| Crystal | Symmetry | Functional | Hole density of states mass [m_e] |
|---|---|---|---|
| TaBiBaO6 | No. 163 | ML-r2SCAN meta-GGA | 9 |
| AlRbFr2PS8 | No. 2 | ML-r²SCAN+rVV10 | 6 |
| BiNpI6 | No. 119 | ML-r²SCAN+U+rVV10 | 9 |
| CoErH6 | No. 79 | ML-r2SCAN meta-GGA | 8 |
| HfKCsO3 | No. 12 | ML-r2SCAN meta-GGA | 8 |
| MgCr2SiSe6 | R3 | ML-r2SCAN meta-GGA | 2.6 |
| BeRb3Br5 | No. 140 | ML-r²SCAN+rVV10 | 6 |
| Mg3K2F8 | No. 12 | ML-r²SCAN+rVV10 | 18 |
| RbFr3F4 | No. 65 | ML-r2SCAN meta-GGA | 5 |
| AuCaF4 | No. 140 | ML-r2SCAN meta-GGA | 26 |
| Li2Ca2P2O6 | No. 12 | ML-r²SCAN+rVV10 | 5 |
| CdSrCl4 | No. 12 | ML-r²SCAN+rVV10 | 5 |
| Li5CoO2Te | Cmme | ML-r2SCAN meta-GGA | 8 |
| FeMgCsH7 | No. 5 | ML-r2SCAN meta-GGA | 20 |
| W2CuSrO8 | No. 2 | ML-r2SCAN meta-GGA | 5 |
| CdSi3Pb4O12 | No. 44 | ML-r2SCAN meta-GGA | 6 |